Estimates, from a fitted model

# ML-estimated formation enthalpy per atom [eV atom⁻¹]; ML-estimated thermal conductivity k [W/(m K)]; ML-estimated bulk modulus [GPa]; ML-estimated Debye temperature [K]
Te4Pt3Pb4 is -0.37 1.34 69 170
hafnium tribromide is -1.56 6.2 17.1 130
F3P is -2.43 1.72 5.1 160
TeP$_2$ is -0.05 5.6 27.2 240
Cs3Zn12GaAs10 is -0.40 1.19 41.5 240
ZrAl$_{1.21}$Zn$_{1.79}$ is -0.51 41.2 104 440
LaSn$_4$Se$_3$ (space group P6$_3$mc) is -0.82 8.6 51 200
P$_3$PtN is -0.39 18.1 140 410
LaMo$_3$SO$_9$ is -2.27 1.90 52 300
Br$_4$Pb is -0.56 0.55 11.3 100
Sc$_2$CuO$_4$ is -2.99 7.1 161 520
ErS$_2$Pb is -1.56 8.5 57 190
F2Y is -3.74 10.0 85 390
InAlNiO$_4$ is -2.28 5.9 190 520
sodium ditelluride is -0.80 0.98 17.5 170
Lu$_3$AuO$_6$ is -2.99 3.37 169 350
Co$_{0.95}$Ge$_2$Ru$_{0.05}$ is -0.15 22.4 142 400
GdNb$_3$O$_9$ is -3.10 1.81 147 460
RbZnCl3 is -1.84 0.72 15.6 170
HoSeF is -3.13 3.88 71 270
LuCO3 is -2.71 4.77 120 390
Sr$_3$Pb$_4$O$_{10}$ is -1.84 1.54 113 320
I3CdRb is -1.13 0.372 14.9 110
Y$_2$F$_3$ (space group C2/m) is -3.38 2.77 68 360
GaMgNi$_2$ is -0.37 68 127 350
Ca$_2$VSi$_2$O$_7$ is -3.19 2.59 109 530
GaPd$_4$ is -0.44 48.8 175 300
HoHPdO$_4$ is -1.95 3.42 149 390
Ni$_{51}$Li$_{14}$ is -0.06 58 136 420
TlIBr2 is -0.53 0.429 12.8 96
GaBLi is -0.22 32.5 81 500
Na3NdBr6 is -1.99 0.65 17.0 160